Machine-learning estimates, not calculations

WC(10-11) covered by Er(10-11)
functional: ML-predicted r²SCAN+rVV10
work of separation: 3.76 J/m²

Pmmn TaNi3(001) on Fm-3m PbS(100)
functional: ML-predicted r²SCAN+rVV10
remark: this method failed a lab check: work of separation
work of separation: 2.19 J/m²

RuAl(110)–rutile-type SiO2(110) interface
functional: ML-predicted r²SCAN+rVV10
remark: this method failed a lab check: a work of adhesion's change between two substrates
work of separation: 0.99 J/m²

Pm-3m Ti3AlC(100) on Fddd TiSi2(010)
functional: ML-predicted r²SCAN+rVV10
work of separation: 3.4 J/m²

CuPd(110)–ZnF2(100) interface
functional: ML-predicted r²SCAN+rVV10
remark: this method has passed no lab check, and failed one on pairs that react
work of separation: 0.53 J/m²

AgScSe2(0001) covered by Pt3Ge2(101)
functional: ML-predicted r²SCAN+rVV10
remark: this method failed a lab check: work of separation
work of separation: 1.36 J/m²

Ge(110) covered by Ba3As2O8(01-12)
functional: ML-predicted r²SCAN+rVV10
work of separation: 0.76 J/m²

AlN(10-10) covered by Pt3Ge(211)
functional: ML-predicted r²SCAN+rVV10
remark: this method failed a lab check: work of separation
work of separation: 2.51 J/m²

YH2(111) covered by TiRu(100)
functional: ML-predicted r²SCAN+rVV10
work of separation: 3.12 J/m²

Im-3m Mo(111) on I4/mcm KInTe2(100)
functional: ML-predicted r²SCAN+rVV10
remark: this method failed a lab check: work of separation
work of separation: 1.96 J/m²

Ba2PbO4(001) covered by Li(110)
functional: ML-predicted r²SCAN+rVV10
remark: this method failed a lab check: work of separation
work of separation: 1.69 J/m²

C2/m CuAl(11-2) on P63/m Nb3Se4(10-10)
functional: ML-predicted r²SCAN+rVV10
work of separation: 1.74 J/m²

P63/mmc Zr(0001) on P4/mmm CuAu(110)
functional: ML-predicted r²SCAN+rVV10
work of separation: 3.84 J/m²

CeO2(111) covered by Ni3N(0001)
functional: ML-predicted r²SCAN+rVV10
remark: this method failed a lab check: work of separation
work of separation: 1.91 J/m²

Fm-3m ThN(100) on R-3m AgInO2(01-12)
functional: ML-predicted r²SCAN+rVV10
remark: this method failed a lab check: work of separation
work of separation: 2.74 J/m²

MnS(100) covered by Sb2Te2Se(0001)
functional: ML-predicted r²SCAN+rVV10
work of separation: 0.39 J/m²

Pd(111)–KCl(110) interface
functional: ML-predicted r²SCAN+rVV10
remark: this method failed a lab check: a work of adhesion's change between two substrates
work of separation: 0.65 J/m²

Cmcm HfSi2(001) on Fd-3m LiGa(111)
functional: ML-predicted r²SCAN+rVV10
work of separation: 1.32 J/m²

As2Te3(100) covered by ZrTe(11-20)
functional: ML-predicted r²SCAN+rVV10
remark: this method failed a lab check: work of separation
work of separation: 1.06 J/m²

Ta2O5(100) covered by NbIr3(111)
functional: ML-predicted r²SCAN+rVV10
remark: this method failed a lab check: work of separation
work of separation: 2.07 J/m²

RbLaSe2(10-14) covered by RbYS2(10-11)
functional: ML-predicted r²SCAN+rVV10
work of separation: 0.33 J/m²

PbF2(110) covered by Fe(110)
functional: ML-predicted r²SCAN+rVV10
remark: this method failed a lab check: work of separation
work of separation: 0.99 J/m²

ThNi2(10-11) covered by Ta4N5(100)
functional: ML-predicted r²SCAN+rVV10
work of separation: 2.61 J/m²

rhombohedral GeTe(11-20) covered by tetragonal HfO2(100)
functional: ML-predicted r²SCAN+rVV10
work of separation: 0.61 J/m²

Hf2Si(101) covered by Mo(100)
functional: ML-predicted r²SCAN+rVV10
work of separation: 4.77 J/m²

Fd-3m YNi2(100) on Pm-3m Ca3BiN(110)
functional: ML-predicted r²SCAN+rVV10
remark: this method failed a lab check: work of separation
work of separation: 1.82 J/m²

Fm-3m Pb(100) on R-3m TlErS2(0001)
functional: ML-predicted r²SCAN+rVV10
remark: this method failed a lab check: work of separation
work of separation: 0.3 J/m²

TbHg(100) covered by Co2MnGe(100)
functional: ML-predicted r²SCAN+rVV10
work of separation: 3.77 J/m²

rhombohedral CuAlO2(11-20) covered by Sc2C(10-10)
functional: ML-predicted r²SCAN+rVV10
remark: this method failed a lab check: work of separation
work of separation: 1.7 J/m²

In2O3(100) covered by Au(111)
functional: ML-predicted r²SCAN+rVV10
remark: this method failed a lab check: work of separation
work of separation: 1.14 J/m²

ZrTe2(0001) covered by Ru5Si3(010)
functional: ML-predicted r²SCAN+rVV10
work of separation: 1.46 J/m²

tetragonal MoO2(100) covered by Ti2O(10-10)
functional: ML-predicted r²SCAN+rVV10
work of separation: 4.51 J/m²